Estimates for ideal, clean interfaces

Ta2Si(101)/Nd(0001) interface
functional: ML-estimated r²SCAN+rVV10
work of separation W_sep: 2.92 J m-2

ScGe(010)/YGe3(010) interface
functional: ML-estimated r²SCAN+rVV10
work of separation W_sep: 2.63 J m-2